{"compound": "amorphous As7Ga93", "method": "ML-r²SCAN+D3", "remark": "a learned potential made the glass", "predicted gap without tail states [eV]": 1.77}
{"compound": "amorphous Ge37Ga7S21Te35", "method": "ML-r²SCAN+D3", "remark": "a learned potential made the glass", "predicted gap without tail states [eV]": 1.21}
{"compound": "amorphous Si82Sr18 oxynitride with 14% N", "method": "ML-r2SCAN meta-GGA", "remark": "a learned potential made the glass", "predicted gap with tail states [eV]": 3.68}
{"compound": "amorphous 35.7Al2O3–41.3SiO2–12.7La2O3–10.3Ta2O5 (mol%)", "method": "ML-r2SCAN meta-GGA", "remark": "a learned potential made the glass", "predicted gap with tail states [eV]": 4.13}
{"compound": "amorphous 35.2Al2O3–24.8Sc2O3–40SiO2 (mol%)", "method": "ML-r2SCAN meta-GGA", "remark": "a learned potential made the glass", "predicted gap with tail states [eV]": 4.25}
{"compound": "amorphous 59.8Al2O3–29.1SiO2–11.1Ta2O5 (mol%)", "method": "ML-r2SCAN meta-GGA", "remark": "a learned potential made the glass", "predicted gap with tail states [eV]": 4.01}
{"compound": "amorphous Ge16S57Si27", "method": "ML-r²SCAN+D3", "remark": "a learned potential made the glass", "predicted gap without tail states [eV]": 2.47}
{"compound": "amorphous La0.68Si0.32O1.378N0.188", "method": "ML-r2SCAN meta-GGA", "remark": "a learned potential made the glass", "predicted gap with tail states [eV]": 3.48}
{"compound": "amorphous Sb17Mg15Ga10S53Se5", "method": "ML-HSE06 hybrid DFT", "remark": "a learned potential made the glass", "predicted gap without tail states [eV]": 2.59}
{"compound": "amorphous Si20As11Se69", "method": "ML-r²SCAN+D3", "remark": "a learned potential made the glass", "predicted gap without tail states [eV]": 2.06}
{"compound": "amorphous 47.1Ta2O5–52.9SiO2 (mol%)", "method": "ML-HSE06 hybrid DFT", "remark": "a learned potential made the glass", "predicted gap with tail states [eV]": 4.90}
{"compound": "amorphous As32Ge18Ga11Te29Se10", "method": "ML-HSE06 hybrid DFT", "remark": "a learned potential made the glass", "predicted gap without tail states [eV]": 1.54}
{"compound": "amorphous Ge52Ga10Se33S5", "method": "ML-r²SCAN+D3", "remark": "a learned potential made the glass", "predicted gap without tail states [eV]": 1.38}
{"compound": "amorphous As56Ge6Te29Se9", "method": "ML-HSE06 hybrid DFT", "remark": "a learned potential made the glass", "predicted gap without tail states [eV]": 1.53}
{"compound": "amorphous 47.1Al2O3–32.4MgO–20.6SiO2 (mol%)", "method": "ML-HSE06 hybrid DFT", "remark": "a learned potential made the glass", "predicted gap with tail states [eV]": 5.13}
{"compound": "amorphous Al75Si17Y8 oxide", "method": "ML-HSE06 hybrid DFT", "remark": "a learned potential made the glass", "predicted gap with tail states [eV]": 5.41}
{"compound": "amorphous Ge21As10Se34S35", "method": "ML-r²SCAN+D3", "remark": "a learned potential made the glass", "predicted gap without tail states [eV]": 2.06}
{"compound": "amorphous Sr25Sb16Se34S25", "method": "ML-r²SCAN+D3", "remark": "a learned potential made the glass", "predicted gap without tail states [eV]": 1.96}
{"compound": "amorphous Ge19Se63Te18", "method": "ML-HSE06 hybrid DFT", "remark": "a learned potential made the glass", "predicted gap without tail states [eV]": 2.01}
{"compound": "amorphous Si74Ta26 oxynitride with 24% N", "method": "ML-HSE06 hybrid DFT", "remark": "a learned potential made the glass", "predicted gap with tail states [eV]": 3.47}
{"compound": "amorphous Sb29Ga24Si15Se32", "method": "ML-HSE06 hybrid DFT", "remark": "a learned potential made the glass", "predicted gap without tail states [eV]": 1.70}
{"compound": "amorphous Ge51Si8S41", "method": "ML-HSE06 hybrid DFT", "remark": "a learned potential made the glass", "predicted gap without tail states [eV]": 1.83}
{"compound": "amorphous Si0.74Ta0.15Mg0.11O1.003N0.641", "method": "ML-r2SCAN meta-GGA", "remark": "a learned potential made the glass", "predicted gap with tail states [eV]": 2.52}
{"compound": "amorphous 84MgO–12TiO2–4SiO2 (mol%)", "method": "ML-r2SCAN meta-GGA", "remark": "a learned potential made the glass", "predicted gap with tail states [eV]": 3.36}
{"compound": "amorphous 48.1Al2O3–28.1SrO–23.7SiO2 (mol%)", "method": "ML-r2SCAN meta-GGA", "remark": "a learned potential made the glass", "predicted gap with tail states [eV]": 4.16}
{"compound": "amorphous 65.6MgO–25.1SiO2–5.5Al2O3–3.8Ta2O5 (mol%)", "method": "ML-r2SCAN meta-GGA", "remark": "a learned potential made the glass", "predicted gap with tail states [eV]": 4.09}
{"compound": "amorphous 53.2TiO2–40.4SiO2–6.4Sc2O3 (mol%)", "method": "ML-r2SCAN meta-GGA", "remark": "a learned potential made the glass", "predicted gap with tail states [eV]": 3.06}
{"compound": "amorphous 48.7La2O3–28.3Al2O3–23TiO2 (mol%)", "method": "ML-r2SCAN meta-GGA", "remark": "a learned potential made the glass", "predicted gap with tail states [eV]": 3.77}
{"compound": "amorphous La52Si36Al12 oxynitride with 8% N", "method": "ML-HSE06 hybrid DFT", "remark": "a learned potential made the glass", "predicted gap with tail states [eV]": 4.86}
{"compound": "amorphous Ge31Si9Se44Te16", "method": "ML-r²SCAN+D3", "remark": "a learned potential made the glass", "predicted gap without tail states [eV]": 1.43}
{"compound": "amorphous Sb25Ge9Se66", "method": "ML-HSE06 hybrid DFT", "remark": "a learned potential made the glass", "predicted gap without tail states [eV]": 1.92}
{"compound": "amorphous Ga51La28Al21 oxide", "method": "ML-r2SCAN meta-GGA", "remark": "a learned potential made the glass", "predicted gap with tail states [eV]": 3.72}